Estimated by a model fitted to DFT

[estimated r2SCAN+rVV10] pentatantalum trisilicide (101) [I4/mcm] deposited on potassium phosphide (10-10) [P63/mmc] (remark: this method failed a lab check: work of separation): work of separation = 1.33 J/m²